{"compound": "BiTiS2", "space_group": "P2/c", "method": "ML-r²SCAN+rVV10", "plasma frequency ωp [eV]": 4.67}
{"compound": "ScTiN", "space_group": "P-3m1", "method": "ML-r2SCAN", "plasma frequency ωp [eV]": 2.60}
{"compound": "HfRu6Al5", "space_group": "Immm, orthorhombic", "method": "ML-r2SCAN", "plasma frequency ωp [eV]": 4.63}
{"compound": "Y4Si3Ge3C", "space_group": "I-4, tetragonal", "method": "ML-r2SCAN", "plasma frequency ωp [eV]": 2.37}